Machine-learning estimates for materials that may not exist:

ML-DFT-r2SCAN run on TiCoGePd3RuRh15 (space group P4mm) finished: cohesive energy including spin-orbit coupling = 5.2 eV per atom
ML-DFT-r2SCAN run on Hf2GaNaSe5 (space group Cmcm) finished: cohesive energy including spin-orbit coupling = 4.4 eV per atom
ML-DFT-r2SCAN run on manganese orthogermanate (Mn2GeO4) (space group P-62m) finished: cohesive energy including spin-orbit coupling = 5.0 eV per atom
ML-DFT-r2SCAN run on CoHfZr (space group Amm2) finished: cohesive energy including spin-orbit coupling = 5.6 eV per atom
ML-r²SCAN+rVV10 run on Au3Ba4Te2 (space group P31m) finished: cohesive energy including spin-orbit coupling = 4.0 eV per atom
ML-DFT-r2SCAN run on SnIrMg (space group I212121) finished: cohesive energy including spin-orbit coupling = 4.1 eV per atom
ML-DFT-r2SCAN run on YWMn (space group P4/nmm) finished: cohesive energy including spin-orbit coupling = 4.9 eV per atom
ML-r²SCAN+rVV10 run on InBa4Se2 (space group I41/amd) finished: cohesive energy including spin-orbit coupling = 3.9 eV per atom
ML-DFT-r2SCAN run on FeRuScY (space group Pm) finished: cohesive energy including spin-orbit coupling = 4.9 eV per atom
ML-DFT-r2SCAN run on Y3Pt4ScAl2 (space group P-4m2) finished: cohesive energy including spin-orbit coupling = 5.6 eV per atom
ML-DFT-r2SCAN run on Sc2Mn4Pt9Au9 (space group P4/mmm) finished: cohesive energy including spin-orbit coupling = 4.6 eV per atom
ML-DFT-r2SCAN run on In4Mg5Li (space group P-1) finished: cohesive energy including spin-orbit coupling = 2.1 eV per atom
ML-DFT-r2SCAN run on Sr2CuZn3 (space group P-1) finished: cohesive energy including spin-orbit coupling = 2.1 eV per atom
ML-DFT-r2SCAN run on VLaSb2 (space group Cmcm) finished: cohesive energy including spin-orbit coupling = 4.2 eV per atom
ML-DFT-r2SCAN run on CaPt2InAs (space group P4/nmm) finished: cohesive energy including spin-orbit coupling = 4.3 eV per atom
ML-DFT-r2SCAN run on RhSeO3F (space group P21/m) finished: cohesive energy including spin-orbit coupling = 3.9 eV per atom
ML-DFT-r2SCAN run on SnZnInY (space group Pmmm) finished: cohesive energy including spin-orbit coupling = 3.1 eV per atom
ML-DFT-r2SCAN run on Ir3MnSe2 (space group P-3m1) finished: cohesive energy including spin-orbit coupling = 4.7 eV per atom
ML-DFT-r2SCAN run on Al5Cu3 (space group I-4m2) finished: cohesive energy including spin-orbit coupling = 3.8 eV per atom
ML-DFT-r2SCAN run on IrTaHf2 (space group P4/mmm) finished: cohesive energy including spin-orbit coupling = 7.0 eV per atom
ML-DFT-r2SCAN run on Au4BaTe (space group F-43m) finished: cohesive energy including spin-orbit coupling = 3.6 eV per atom
ML-DFT-r2SCAN run on InTi4Se (space group C2/m) finished: cohesive energy including spin-orbit coupling = 4.4 eV per atom
ML-DFT-r2SCAN run on Ru2Pd2Al5MgCa (space group P4/mbm) finished: cohesive energy including spin-orbit coupling = 4.5 eV per atom
ML-DFT-r2SCAN run on ordered TmAl0.5In0.5Pd2 (space group P21) finished: cohesive energy including spin-orbit coupling = 4.8 eV per atom